Approximate values: calculated results with some random noise added.

With the approximate r2SCAN with HSE06 band edges functional, the electron barrier for Mo in contact with AlN(101̄0) (remark: this method failed its lab check) works out to about 2.78 eV.
The approximate r2SCAN with HSE06 band edges number for the electron barrier of CaGe in contact with ZnSe(001) (remark: this method failed its lab check) is about 0.20 eV.
Based on approximate r2SCAN+rVV10 with HSE06 band edges, the electron barrier for a trigonal PtSe₂(0001)/zinc-blende AlSb(110) stack (remark: this method failed a lab check: a barrier's change between two metals on one substrate) is estimated at about 1.0 eV.
Turning to Fm-3m ThSe(100) on Pna21 CdP2(100) (remark: this method failed a lab check: a barrier's change between two metals on one substrate), the approximate r2SCAN+rVV10 with HSE06 band edges electron barrier amounts to 0.64 eV.
